Surrogate-model predictions

We ran ML-estimated HSE06 on the Mn-Au pair (Mn_i–Au_C) in carbon (space group Fd-3m) and found that its E_bind (neutral defects, > 0 is attractive) is 6.58 eV.
We ran ML-HSE06 on Si on O's site next to W on Hf's site in monoclinic HfO2 (space group P21/c) and found that its E_bind (Si_O′ + W_Hf^{•} → (Si_O-W_Hf)^{×}, > 0 is attractive) is 2.4 eV.
We ran ML-HSE06 on the Li-Co pair (Li_i–Co_i) in 4H-carborundum and found that its E_bind (Co_i′ + Li_i^{•} → (Co_i-Li_i)^{×}, > 0 is attractive) is 1.24 eV.
When the O-Cu pair (O_i–Cu_Al) in α-aluminum(III) oxide (space group R-3c) is calculated with ML-predicted HSE06, the E_bind (Cu_Al^{•} + O_i^{•} → (Cu_Al-O_i)^{••}, > 0 is attractive) is 0.67 eV.
When Ta on Zn's site next to a vacancy of Se in zinc-blende ZnSe (space group F-43m) is calculated with ML-predicted HSE06, the E_bind (EF at the CBM, > 0 is attractive) is 1.44 eV.
We ran surrogate HSE06 on the Sc-Sc pair (ScZr–ScHf) in hafnium zirconate (space group Pc) (compositionally ordered alloy) and found that its E_bind (neutral defects, > 0 is attractive) is 0.86 eV.
We ran ML-HSE06 on the Cu-vacancy pair (Cu_i–V_Ge) in zinc-blende SiGe (compositionally ordered alloy) and found that its E_bind (V_Ge′′ + Cu_i^{•} → (V_Ge-Cu_i)′, > 0 is attractive) is 2.17 eV.
When the H-Be pair (H_i–Be_Mo) in molybdenite (moly disulfide) (space group P63/mmc) is calculated with estimated HSE06, the E_bind (Be_Mo′′ + H_i^{×} → (Be_Mo-H_i)′′, > 0 is attractive) is 1.76 eV.